Output of a DFT surrogate for possibly hypothetical materials (not calculations).

Task: estimate the ML-r²SCAN result for SrAl3Ga in Imma.
Answer: ħω_p (intraband, unscreened) 4.20 eV

Task: estimate the ML-r²SCAN result for Mg4CoAg5 in P4/mmm.
Answer: ħω_p (intraband, unscreened) 6.71 eV

Task: estimate the ML-r²SCAN result for VYPt2 in P4/mmm.
Answer: ħω_p (intraband, unscreened) 3.81 eV

Task: estimate the ML-r2SCAN+rVV10 result for Y<sub>4</sub>In<sub>3</sub>Se<sub>3</sub>S<sub>3</sub> in I4/mmm.
Answer: ħω_p (intraband, unscreened) 3.99 eV